Estimated by a model fitted to DFT

Q: What does ML-r²SCAN+rVV10 give for a film of Sc(0001) on ε-TaN-structured TaN(11−20) (remark: this method has passed no lab check, and failed one on pairs that react)?
A: The work of separation is 3.94 J/m^2.

Q: What does ML-r²SCAN+rVV10 give for an Y2BiO2(103)/LaScO3(100) stack (remark: this method failed a lab check: work of separation)?
A: The work of separation is 1.41 J/m^2.

Q: What does ML-r²SCAN+rVV10 give for a ferroelectric orthorhombic HfO2(210)/cubic ZrO2(110) stack?
A: The work of separation is 2.19 J/m^2.

Q: What does ML-r²SCAN+rVV10 give for a ThNi2(0001)/MgO(100) stack (remark: this method failed a lab check: work of separation)?
A: The work of separation is 1.03 J/m^2.

Task: estimate the ML-r²SCAN+rVV10 result for Pnnm CrB4(100) on I4/mcm W2B(101).
Answer: work of separation 5.52 J/m^2

Task: estimate the ML-r²SCAN+rVV10 result for a CdP2(100)/SnWO4(010) stack.
Answer: work of separation 0.68 J/m^2

Q: What does ML-r²SCAN+rVV10 give for a NbIr(100)/Ti2Se(100) stack?
A: The work of separation is 4.33 J/m^2.

Task: estimate the ML-r²SCAN+rVV10 result for a tetragonal MoO2(101)/trigonal La2O3(0001) stack (remark: this method failed a lab check: work of separation).
Answer: work of separation 1.74 J/m^2

Q: What does ML-r²SCAN+rVV10 give for a Mo(110)/hexagonal GaN(11-20) stack (remark: this method failed a lab check: work of separation)?
A: The work of separation is 2.95 J/m^2.

Q: What does ML-r²SCAN+rVV10 give for a SrRuO3(010)/Si3Ge(110) [diamond structure (100)] stack (remark: this method failed a lab check: work of separation)?
A: The work of separation is 2.93 J/m^2.

Task: estimate the ML-r²SCAN+rVV10 result for an AlInAs2(100) [zincblende (110)]/BaZrO3(110) stack.
Answer: work of separation 1.71 J/m^2

Task: estimate the ML-r²SCAN+rVV10 result for a Mo3Si(100)/V3Si(110) stack.
Answer: work of separation 5.4 J/m^2

Task: estimate the ML-r²SCAN+rVV10 result for a CuInSe2(101)/ErNiSb(110) stack.
Answer: work of separation 1.42 J/m^2

Task: estimate the ML-r²SCAN+rVV10 result for a MgF2(110)/KPrO2(0001) stack.
Answer: work of separation 0.34 J/m^2

Q: What does ML-r²SCAN+rVV10 give for a SrAg5(0001)/Li2Se(111) stack (remark: this method failed a lab check: work of separation)?
A: The work of separation is 0.54 J/m^2.

Q: What does ML-r²SCAN+rVV10 give for a TmAu(110)/PtCoO2(01-12) stack?
A: The work of separation is 3.29 J/m^2.

Task: estimate the ML-r²SCAN+rVV10 result for a ZnP2(001)/Y3GaO6(110) stack.
Answer: work of separation 0.75 J/m^2

Q: What does ML-r²SCAN+rVV10 give for a SrSn2As2(0001)/NaNO3(0001) stack (remark: this method failed a lab check: work of separation)?
A: The work of separation is 0.22 J/m^2.

Q: What does ML-r²SCAN+rVV10 give for a tetragonal YSi2(001)/CuSe2(101) stack?
A: The work of separation is 1.81 J/m^2.

Task: estimate the ML-r²SCAN+rVV10 result for a Ni3P(100)/LaMg3(110) stack.
Answer: work of separation 2.95 J/m^2

Task: estimate the ML-r²SCAN+rVV10 result for R-3m SrUO4(01-12) on P42/mnm TiO2(110).
Answer: work of separation 1.25 J/m^2

Task: estimate the ML-r²SCAN+rVV10 result for a BaS(100)/Ba2SnO4(001) stack.
Answer: work of separation 0.43 J/m^2

Task: estimate the ML-r²SCAN+rVV10 result for a Ge2Sb2Te5(0001)/Hf2N2S(0001) stack.
Answer: work of separation 0.33 J/m^2

Task: estimate the ML-r²SCAN+rVV10 result for Immm V3B4(001) on F-43m BAs(110) (remark: this method failed a lab check: work of separation).
Answer: work of separation 2.95 J/m^2

Task: estimate the ML-r²SCAN+rVV10 result for a Mo3Ge(111)/Ca3SiO(110) stack (remark: this method failed a lab check: work of separation).
Answer: work of separation 1.99 J/m^2

Task: estimate the ML-r²SCAN+rVV10 result for a CoB(001)/Li2ZrF6(10-10) stack (remark: this method failed a lab check: work of separation).
Answer: work of separation 0.61 J/m^2

Task: estimate the ML-r²SCAN+rVV10 result for a Nb5Se4(110)/CaIn2P2(0001) stack (remark: this method failed a lab check: work of separation).
Answer: work of separation 1.2 J/m^2

Task: estimate the ML-r²SCAN+rVV10 result for Fm-3m Co2FeAl(100) on I-42m Cu2CdSiTe4(001) (remark: this method failed a lab check: work of separation).
Answer: work of separation 2.34 J/m^2

Q: What does ML-r²SCAN+rVV10 give for a Cr3C2(001)/Pd20Te7(11-20) stack?
A: The work of separation is 3.25 J/m^2.

Task: estimate the ML-r²SCAN+rVV10 result for Fd-3m HfW2(111) on P6/mmm NbAu2(10-10).
Answer: work of separation 5.8 J/m^2

Task: estimate the ML-r²SCAN+rVV10 result for a Ga2Se3(010)/cubic ZnS(110) stack.
Answer: work of separation 1.15 J/m^2

Q: What does ML-r²SCAN+rVV10 give for a ZrGeTe4(010)/LaGaO3(001) stack?
A: The work of separation is 0.3 J/m^2.